Ga2Ir4MgSc [P4/mmm, No. 123] by ML-DFT-r2SCAN → wavelength (dip in reflectance) 524 nm
Ta5YO6 [C2/m, No. 12] by ML-DFT-r2SCAN → wavelength (dip in reflectance) 508 nm
ScCa2Rh9 [P4/mmm] by ML-DFT-r2SCAN → wavelength (dip in reflectance) 429 nm
Zn2Cr [Cmc2_1, No. 36] by ML-r2SCAN+rVV10 → wavelength (dip in reflectance) 519 nm
InY3Te2 [Immm, No. 71] by ML-r2SCAN+rVV10 → wavelength (dip in reflectance) 476 nm
ZnNb4As [P4/mcc, No. 124] by ML-DFT-r2SCAN → wavelength (dip in reflectance) 483 nm
LaMgMo [P-62m] by ML-DFT-r2SCAN → wavelength (dip in reflectance) 529 nm
Ni2Mg2La [C2/m, No. 12] by ML-DFT-r2SCAN → wavelength (dip in reflectance) 484 nm
Pt5Sc4Y [P4/mmm, No. 123] by ML-DFT-r2SCAN → wavelength (dip in reflectance) 403 nm
Cu2PdLa [Pmma, No. 51] by ML-r2SCAN+rVV10 → wavelength (dip in reflectance) 492 nm
Y3Co2Cu [P4/mmm] by ML-DFT-r2SCAN → wavelength (dip in reflectance) 529 nm
Mo2TlC [P63/mmc] by ML-DFT-r2SCAN → wavelength (dip in reflectance) 485 nm